a (110)-oriented monoclinic O$_3$Sn$_2$Sr surface (C2/c, #15) (from the bulk band edges) was studied in ML-HSE, where its ionisation energy equals 4.7 eV.
Within ML-r²SCAN, a (01$\bar{1}$2)-oriented trigonal AgB$_2$NaO$_4$ surface (P$\bar{3}$m1, #164) is found to have a surface energy σ of 0.5 J/m2.
Within an ML model of a dielectric-dependent hybrid + spin-orbit coupling, the junction between β-Al$_{0.25}$In$_{0.5}$Ga$_{1.25}$O$_3$ and β-(Al$_x$Ga$_{1-x}$)$_2$O$_3$ (x = 0.75) on β-Al$_{0.25}$Ga$_{1.75}$O$_3$(010) (remark: this method failed a lab check) is found to have a ΔE$_c$ (second layer relative to the first layer) of 1.8 eV.
glassy (SiO$_2$)$_{0.62}$(GeO$_2$)$_{0.38}$ was studied in ML-r2SCAN+rVV10 (remark: a learned potential made the glass), where its elastic modulus equals 58 GPa.
Within ML-r²SCAN, monoclinic ordered Sc$_3$Hf$_{0.5}$Zr$_{1.5}$ (P2$_1$/m, #11) is found to have a heat of formation of 0.0 eV per atom.
Within ML-r²SCAN, orthorhombic Ag$_2$MgSe$_4$Si (Pmn2$_1$, #31) is found to have an ε$_{inf}$ of 6.1.
Fm-3m MgS(100) on C2/m Gd3BiO3(001) was studied in ML-r2SCAN+rVV10 (remark: this method failed a lab check), where its work of separation per unit area equals 0.7 J/m2.
Within ML-r2SCAN+rVV10 with HSE06 band edges, Sr(111) on top of Ca-terminated CaSnO$_3$(010) (orthorhombic perovskite structure) is found to have an electron barrier height of -0.1 eV.